formula & symmetry & theory & estimated band gap [eV] \\
\hline
Ga7GeTiMn7O28 & P1 & ML-hybrid DFT (HSE06) & 2.61 \\
Na3PdIn3O8 & R-3m & ML-hybrid DFT (HSE06) & 3.25 \\